CrMo4O15 (Cm)
functional: ML-DFT (r2SCAN)
optical dielectric constant calculated with r2SCAN: 4.89

FePr2SeS3 (Cm)
functional: ML-r2SCAN+U and HSE06
high-frequency dielectric constant: 7.17

MnTi(PO4)2 (Pmn21)
functional: ML-r2SCAN+U and HSE06
high-frequency dielectric constant: 3.23

NiCoCrO4 (P4122)
functional: ML-r2SCAN+U and HSE06
high-frequency dielectric constant: 5.38

Lu3Sb3As2O12 (C2)
functional: ML-r2SCAN0
high-frequency dielectric constant: 3.82

Mg2TeS4 (Fdd2)
functional: ML-HSE06, on the structure from r2SCAN+rVV10
optical dielectric constant ε∞ calculated with HSE06: 7.85

CsV3O(PO4)(P2O7)2 (R3m)
functional: ML-r2SCAN+U+rVV10 and HSE06
high-frequency dielectric constant: 3.21

boron monoselenide (R-3m)
functional: ML-r2SCAN and r2SCAN+rVV10
high-frequency dielectric constant: 6.76